Surrogate-model predictions

surrogate HSE06 gives the Ga_Si-Mg_C pair in 4H-SiC a pair binding energy for a Fermi level at the valence band's top of 1.82 eV. ML-predicted HSE06 predicts that a single Nb atom replacing Hf next to the Cu interstitial in monoclinic HfO2 has a binding energy (positive if they attract) (between neutral defects) of 1.23 eV.